Estimates, from a fitted model

# ML-estimated volume per atom [Å³]; ML-estimated melting point [kelvins]; ML-estimated heat conductivity [W m⁻¹ K⁻¹]
Dy₃Sb₅Ti: 25 1700 10
AlCu₄.₄₃Ag₀.₅₇: 12.8 1200 120
Bi₅Fe₄V: 20 1000 5.4
F₃Hg₃O₄Sb: 14.2 910 1.2
AsCaO₄Pb: 15.4 1300 1.6
CsF₅Sr₂: 19.9 1400 1.6
GeTeIr: 19.7 1600 9
Fe₄H₂O₁₆Si₄Sr: 10.6 1400 4.3
Na2S8I12N12O17: 23 440 1.3
Na0.6Li0.4Mg0.5Ni0.35Fe0.15O2: 9.5 1300 3.7
LaH9CSe2BO10: 10.8 670 1.2
NiW8: 15.3 2800 27
BaGeTe₃: 35 1100 0.58
Te₉Ti₃Tl₄: 30 970 0.40
monoclinic As₂O₆Sn₂ [P2₁/c]: 15.5 980 5.0
In0.85Mo3Pd0.15: 16.4 1900 22